Estimates, from a fitted model

# ML-estimated Debye temperature [kelvin]
TbPt₂Zn: 230
Hf₂TiP₄Pt₄: 290
Ta₄CuS₈: 280
Y₂Sb₃: 240
Er6MnS2: 220
Gd₂GePd₂: 210
AlV: 540
Ce₂La₂O₇: 410
Sn₄Ni: 230
Fe₀.₈₅Pd₀.₁₅Hg₂: 160
EuFe₂N₂: 390
YV₂: 230
YIrBi: 210
Bi₂Rh₃.₅S₁.₂₅Te₀.₇₅: 190
Y₃S₄: 330
cubic NaOs₂O₆ (space group Fd3̄m): 350
Ca2IrP3: 340
Re2Te: 200
EuAgH₁₂C₁₅N₁₀: 250
LaNi₀.₄Te₁.₈Se₀.₂: 210
La3BiGa2Sb6: 210
ReRuBi: 210
diphosphorus trisulfide (P₂S₃): 230
LaCuTe2: 210
Ga₄SnSb₂Se: 260
BaSi₂P₂: 370
MgAu₂: 190
Gd₂Ni₃Ga₁₅: 300
Sm₂₅As₃₃Pd₄₉: 230
Ce₀.₁Zn₂La₂.₉C₂N₂.₉: 330
EuAgGe: 220
FeB₆ScTe₆Se₂: 240